Calculated results with some random noise added

Q: What does approximate HSE06 give for a complex of substitutional Sc on the Hf sublattice and the O vacancy in monoclinic HfO2 in P21/c?
A: The binding energy for all-neutral constituents is 4.36 eV.

Task: estimate the approximate HSE06 result for S replacing a N atom paired with an extra, interstitial N atom in hexagonal GaN (remark: the host may rearrange around S_N–N_i(+2)).
Answer: binding energy of the pair in charge state +2 -2.22 eV

Q: What does approximate HSE06 give for Ge on Si's site next to Zn on Si's site in diamond cubic Si in Fd-3m?
A: The reaction energy gain for Ge_Si(0) + Zn_Si(0) → Ge_Si–Zn_Si(0) is 0.04 eV.

Task: estimate the approximate HSE06 result for an extra, interstitial hydrogen atom beside carbon in place of one oxygen atom in bixbyite In2O3.
Answer: fixed-charge binding energy for C_O(+2) + H_i(+1) + 2 e⁻ → C_O–H_i(+1) 0.63 eV

Task: estimate the approximate HSE06 result for Be at a site normally held by Si adjacent to one Cl atom in place of a host C atom in 4H-SiC.
Answer: charge-conserving binding energy for Be_Si(-2) + Cl_C(+2) → Be_Si–Cl_C(0) 3.09 eV

Task: estimate the approximate HSE06 result for germanium at a zirconium site beside gallium in place of one zirconium atom in monoclinic ZrO2 (remark: the host may rearrange around Ga_Zr–Ge_Zr(+1)).
Answer: complex binding energy, Ga_Zr(0) + Ge_Zr(+1) → Ga_Zr–Ge_Zr(+1) 0.6 eV

Q: What does approximate HSE06 give for a vacancy of Si next to interstitial H in alpha-quartz SiO2 (remark: v_Si–H_i(-3) may not be converged; the host may rearrange around v_Si(-2))?
A: The association energy for v_Si(-2) + H_i(-1) → v_Si–H_i(-3) is 5.97 eV.